Estimates, from a fitted model

# ML-estimated volume per atom [Å³]; ML-estimated shear modulus G [GPa]; ML-estimated thermal conductivity [W/m·K]; ML-estimated Debye temperature [K]
Pr2Ni17 is 13.04 63 30 365
K2SrH4 (P21/c) is 20.2 13.4 2.7 307
YbCs2IO2 is 28.4 15.6 1.2 161
BaLiAs is 26.9 26.8 2.0 263
EuAsSe3 is 25.7 19.0 1.0 192
SrBaCdWO6 (Fm-3m) is 14.17 56 1.9 347
LaBa2Al3O8 is 15.28 46.7 1.8 407
Ti4HgCu3O12 is 10.19 92 2.9 513
Lu3Si5 is 17.92 65 15 384
Pt2SbY is 19.81 41.3 16 214
Na9GaSe6O24 (R-3) is 13.90 18.2 1.8 333
TlSi4P3O16 is 13.42 38.3 2.4 471
Ca2SrMoO6 is 13.49 57 2.3 462
Mo0.08Ta0.92 is 17.91 74 36 269
MnRhVO4 is 11.57 43.0 3.4 396
YCSF5 is 17.32 9.8 1.9 228